Estimates, from a fitted model

Columns: ML-estimated formation enthalpy [eV/atom]; ML-estimated bulk modulus B [gigapascals]; ML-estimated T_m [K]
TiV2 (P63/mmc) = -0.04 137 1723
CaCrCl₅ (calcium chromium chloride) = -1.94 20.2 869
Ce₂Zn₆As₂O₁₅ = -2.17 105 1459
rhombohedral Pr₅O₄ (praseodymium oxide) (#166) = -2.74 92 2037
intermetallic Ni₀.₆Cu₀.₄ = -0.02 168 1364
Zr₂Dy₂O₇ (zirconium dysprosium oxide) = -3.83 169 2547
Cu₅Ge₃ (copper germanide) = -0.01 114 920
LuBr3 = -2.12 17.7 1227
Ag₂BeF₄ (silver beryllium fluoride) = -2.14 50 758
DyCo₀.₅Al₀.₅O₂.₉₆₈ (dysprosium cobalt aluminum oxide) = -3.19 204 2157
hexagonal intermetallic V₄In (#194) = -0.04 143 1640
intermetallic Al₃Rh₅ = -0.83 210 2021
BiH₃SICl₃ = -0.55 15.9 499
K3N3W = -0.54 38.3 1052
MgSn₂O₅ (magnesium tin oxide) = -2.22 159 2052
Be3P2 = -0.49 98 1981